Learned estimates of DFT results for real and hypothetical materials:

film of TiAlN$_{2}$ (110) [P4/mmm] [rock salt (100)] on indium disilicate (110) [C2/m] by ML-r²SCAN+rVV10 with HSE06 band edges (remark: this method failed a lab check) -> barrier height Φ$_{Bp}$ 4.44 eV
film of praseodymium dihydride (110) [Fm-3m] on InGaAs$_{2}$ (001) [P-4m2] [zincblende (100)] by ML-r²SCAN+rVV10 with HSE06 band edges (remark: this method failed a lab check; 4f levels left out) -> barrier height Φ$_{Bp}$ 0.60 eV
film of yttrium phosphide (100) [Fm-3m] on LuNiSb (100) [F-43m] by ML-r²SCAN+rVV10 with HSE06 band edges (remark: this method failed a lab check) -> barrier height Φ$_{Bp}$ -0.08 eV
film of dinickel silicide (100) [Pnma] on silica (001) [P4$_{3}$2$_{1}$2] by ML-r²SCAN+rVV10 with HSE06 band edges (remark: this method failed a lab check) -> barrier height Φ$_{Bp}$ 3.81 eV
film of platinum (110) [Fm-3m] on yttrium orthosilicate (20-1) [C2/c] by ML-r²SCAN+rVV10 with HSE06 band edges (remark: this method failed a lab check) -> barrier height Φ$_{Bp}$ 3.15 eV
film of Ti$_{3}$B$_{4}$ (001) [Immm] on zinc aluminate (111) [Fd-3m] by ML-r²SCAN+rVV10 with HSE06 band edges (remark: this method failed a lab check) -> barrier height Φ$_{Bp}$ 5.08 eV
I41md TaP(103) on Fm-3m CaTe(100) by ML-r²SCAN+rVV10 with HSE06 band edges (remark: this method failed a lab check) -> barrier height Φ$_{Bp}$ 0.65 eV
film of aluminum (110) [Fm-3m] on indium nitride (0001)A [P6$_{3}$mc] by ML-r²SCAN+rVV10 with HSE06 band edges (remark: this method failed a lab check) -> barrier height Φ$_{Bp}$ 1.44 eV
film of niobium (100) [Im-3m] on SiC$_{2}$N$_{4}$ (110) [Pn-3m], coincidence cell 3 by ML-r²SCAN+rVV10 with HSE06 band edges (remark: this method failed a lab check) -> barrier height Φ$_{Bp}$ 2.94 eV
film of titanium nitride (100) [Fm-3m] on HZO (001) [P-1] [baddeleyite (001)] by ML-r²SCAN+rVV10 with HSE06 band edges (remark: this method failed a lab check) -> barrier height Φ$_{Bp}$ 4.40 eV
film of Ta$_{3}$B$_{2}$ (100) [P4/mbm] on Sr$_{3}$P$_{2}$O$_{8}$ (0001) [R-3m] by ML-r²SCAN+rVV10 with HSE06 band edges (remark: this method failed a lab check) -> barrier height Φ$_{Bp}$ 5.27 eV
film of NdHg (100) [Pm-3m] on lead sulfide (100) [Fm-3m] by ML-r²SCAN+rVV10 with HSE06 band edges (remark: this method failed a lab check; 4f levels left out) -> barrier height Φ$_{Bp}$ 0.52 eV
film of zirconium diboride (0001) [P6/mmm] on calcium sulfate (001) [Cmcm] by ML-r²SCAN+rVV10 with HSE06 band edges (remark: this method failed a lab check) -> barrier height Φ$_{Bp}$ 5.67 eV
film of dititanium carbide (100) [Fd-3m] on Ba$_{3}$In$_{2}$O$_{6}$ (001) [I4/mmm] by ML-r²SCAN+rVV10 with HSE06 band edges (remark: this method failed a lab check) -> barrier height Φ$_{Bp}$ 2.51 eV
film of HfSiS (001) [P4/nmm] on RbNdSe$_{2}$ (10-14) [R-3m], coincidence cell 2 by ML-r²SCAN+rVV10 with HSE06 band edges (remark: this method failed a lab check; 4f levels left out) -> barrier height Φ$_{Bp}$ 0.62 eV
film of YGa$_{2}$ (10-11) [P6/mmm] on hafnium oxide (110) [Fm-3m] by ML-r²SCAN+rVV10 with HSE06 band edges (remark: this method failed a lab check) -> barrier height Φ$_{Bp}$ 4.06 eV
Imm2 Cu2SnTe3(010) on I-43d Th3P4(100) by ML-r²SCAN+rVV10 with HSE06 band edges (remark: this method failed a lab check) -> barrier height Φ$_{Bp}$ 0.43 eV
film of niobium (110) [Im-3m] on copper gallium diselenide (110) [I-42d] by ML-r²SCAN+rVV10 with HSE06 band edges (remark: this method failed a lab check) -> barrier height Φ$_{Bp}$ 1.16 eV
film of molybdenum ditelluride (001) [P2$_{1}$/m] on copper gallium diselenide (110) [I-42d] by ML-r²SCAN+rVV10 with HSE06 band edges (remark: this method failed a lab check) -> barrier height Φ$_{Bp}$ 0.74 eV
film of ScPt (110) [Pm-3m] on boron subarsenide (0001) [R-3m] by ML-r²SCAN+rVV10 with HSE06 band edges (remark: this method failed a lab check) -> barrier height Φ$_{Bp}$ 1.99 eV
film of SrSn (010) [Cmcm] on lanthanum oxytelluride (101) [I4/mmm] by ML-r²SCAN+rVV10 with HSE06 band edges (remark: this method failed a lab check) -> barrier height Φ$_{Bp}$ 2.01 eV
P-3m1 TiTe2(0001) on Pm-3m SrTiO3(100) by ML-r²SCAN+rVV10 with HSE06 band edges (remark: this method failed a lab check) -> barrier height Φ$_{Bp}$ 1.73 eV
film of nickel ditelluride (0001) [P-3m1] on iron(II) fluoride (101) [P4$_{2}$/mnm] by ML-r²SCAN+rVV10 with HSE06 band edges (remark: this method failed a lab check) -> barrier height Φ$_{Bp}$ 1.58 eV
film of LaPt$_{2}$ (111) [Fd-3m] on IGZO (11-20) [R3m] by ML-r²SCAN+rVV10 with HSE06 band edges (remark: this method failed a lab check) -> barrier height Φ$_{Bp}$ 3.03 eV
Fm-3m Pb(100) on I222 Ag2BaSnS4(001) by ML-r²SCAN+rVV10 with HSE06 band edges (remark: this method failed a lab check) -> barrier height Φ$_{Bp}$ 0.91 eV
film of gold (111) [Fm-3m] on selenium dioxide (100) [P4$_{2}$/mbc] by ML-r²SCAN+rVV10 with HSE06 band edges (remark: this method failed a lab check) -> barrier height Φ$_{Bp}$ 4.05 eV
film of rhodium silicide (110) [P2$_{1}$3] on zinc silicon arsenide (110) [I-42d] by ML-r²SCAN+rVV10 with HSE06 band edges (remark: this method failed a lab check) -> barrier height Φ$_{Bp}$ 0.61 eV
film of ruthenium dioxide (101) [P4$_{2}$/mnm] on boron nitride (100) [F-43m] by ML-r²SCAN+rVV10 with HSE06 band edges (remark: this method failed a lab check) -> barrier height Φ$_{Bp}$ 1.39 eV
film of CuAu$_{3}$ (111) [Pm-3m] on Ag$_{2}$BaS$_{2}$ (0001) [P-3m1] by ML-r²SCAN+rVV10 with HSE06 band edges (remark: this method failed a lab check) -> barrier height Φ$_{Bp}$ 1.05 eV
film of titanium hydride (101) [I4/mmm] on lanthanum fluoride selenide (10-10) [P6$_{3}$/mmc] by ML-r²SCAN+rVV10 with HSE06 band edges (remark: this method failed a lab check) -> barrier height Φ$_{Bp}$ 2.18 eV
film of Ti$_{2}$AlC (0001) [P6$_{3}$/mmc] on magnesium titanate (10-14) [R-3] by ML-r²SCAN+rVV10 with HSE06 band edges (remark: this method failed a lab check) -> barrier height Φ$_{Bp}$ 4.64 eV
film of beryllium (0001) [P6$_{3}$/mmc] on gallium selenide (0001) [P-6m2] by ML-r²SCAN+rVV10 with HSE06 band edges (remark: this method failed a lab check) -> barrier height Φ$_{Bp}$ 0.45 eV